Estimated by a model fitted to DFT

- NdTe(100)/HfGeO4(001) interface: estimated r²SCAN+rVV10 (remark: this method failed a lab check: work of separation) work of separation W_sep 1.17 J/m^2
- Fm-3m Co(100) on Pna21 ZnCl2(010): estimated r²SCAN+rVV10 (remark: this method failed a lab check: work of separation) work of separation W_sep 1.05 J/m^2
- BaSiO3(001)/AlInP2(001) [zincblende (100)] interface: estimated r²SCAN+rVV10 work of separation W_sep 0.92 J/m^2
- YAlO3(100)/RbDyO2(10-14) interface: estimated r²SCAN+rVV10 work of separation W_sep 1.23 J/m^2
- Nb2C(201)/hexagonal NbN(10-10) interface: estimated r²SCAN+rVV10 work of separation W_sep 3.52 J/m^2
- InP(111)A/KPrS2(0001) interface: estimated r²SCAN+rVV10 work of separation W_sep 0.4 J/m^2
- CoSi(100)/CdGeAs2(101) interface: estimated r²SCAN+rVV10 (remark: this method failed a lab check: work of separation) work of separation W_sep 1.44 J/m^2
- In(101)/HfGe2(021) interface: estimated r²SCAN+rVV10 work of separation W_sep 1.16 J/m^2
- AlInAs2(100) [zincblende (110)]/CsPbCl3(100) interface: estimated r²SCAN+rVV10 work of separation W_sep 0.6 J/m^2
- Im-3m Mo(110) on P21/m HfTe3(001): estimated r²SCAN+rVV10 work of separation W_sep 1.91 J/m^2
- Mo2GaC(0001)/Na(111) interface: estimated r²SCAN+rVV10 work of separation W_sep 1.44 J/m^2
- Fm-3m Ni(100) on C2/c Cu6Sn5(100): estimated r²SCAN+rVV10 work of separation W_sep 3.18 J/m^2